Estimates, from a fitted model

Columns: ML-estimated dielectric constant; ML-estimated formation enthalpy [eV/atom]; ML-estimated band gap [electronvolts]
Bi0.7La0.3O4V is 27.7, -2.31, 2.60
Pt<sub>3</sub>SnO<sub>8</sub> is 12.2, -0.94, 1.84
Ca<sub>4</sub>ErLa<sub>3</sub>O<sub>10</sub> is 23.9, -3.56, 5.36
Na15La2Fe3B3O18 is 11.3, -2.19, 2.71
YSiAgO<sub>4</sub> is 10.6, -2.83, 4.10
NdAlS<sub>3</sub> is 19.1, -1.88, 2.70
LiMg<sub>0.81</sub>Zn<sub>0.19</sub>PO<sub>4</sub> is 7.3, -2.81, 7.62
PbTi<sub>0.4</sub>Sn<sub>0.6</sub>O<sub>3</sub> is 690, -1.97, 3.26
Hf0.235Zr0.25Ti0.25Sn0.25Pt0.015O2 is 27.8, -3.12, 3.38
CrGaF<sub>6</sub> is 5.8, -2.98, 4.38
CoSbSeO<sub>6</sub> is 9.5, -1.22, 2.61
DySI is 9.4, -2.05, 3.47
KNbZnO4 is 9.6, -2.48, 4.44
BaPr2ZnO5 (I4/mcm) is 24.2, -3.14, 4.45
Cs3Mo2IO7 is 7.1, -2.12, 3.36
HoMgO3 is 16.2, -3.37, 5.63
Mg<sub>2</sub>Bi<sub>2</sub>O<sub>5</sub> (P-1) is 21.2, -1.99, 3.17
Mg0.78Ni0.22O is 9.6, -2.68, 4.48
CsScSb<sub>2</sub>O<sub>7</sub> is 12.2, -2.25, 3.98
ErSiTaSe<sub>6</sub> is 15.1, -1.05, 1.24
Si3Bi2O9 is 9.0, -2.48, 4.75
Mg3Cu2As4 is 19.6, -0.43, 0.76
Sr5Ge2Pd9CO19 is 11.8, -1.72, 1.77
TeSnPbO<sub>6</sub> is 20.2, -1.48, 3.44